Machine-learning estimates for materials that may not exist.

[ML-r²SCAN] melt-quenched amorphous Zr18.5Mg12Ta5.8O63.6 (remark: a learned potential made the glass): static dielectric constant = 19.8
[ML-r²SCAN] amorphous Mg64Si36 oxynitride with 45% N (remark: a learned potential made the glass): static dielectric constant = 9.8
[ML-r²SCAN] melt-quenched amorphous Ge14.5Ti7.9Te7.9Nb2.6O67.1 (remark: a learned potential made the glass): static dielectric constant = 13.6
[ML-r²SCAN] melt-quenched amorphous Ga29.5B6.5La2.4Zn2O59.6 (remark: a learned potential made the glass): static dielectric constant = 11.1
[ML-r²SCAN] amorphous Si51N35Al14 oxynitride with 50% N (remark: a learned potential made the glass): static dielectric constant = 8.7
[ML-r²SCAN] melt-quenched amorphous Y17Al14.3Hf7.3O61.5 (remark: a learned potential made the glass): static dielectric constant = 15.4
[ML-r²SCAN] amorphous Si26Te56S18 (remark: a learned potential made the glass): static dielectric constant = 10.8
[ML-r²SCAN] melt-quenched amorphous Si25.9Zr4.1Mg2.8Al1.7O65.5 (remark: a learned potential made the glass): static dielectric constant = 5.44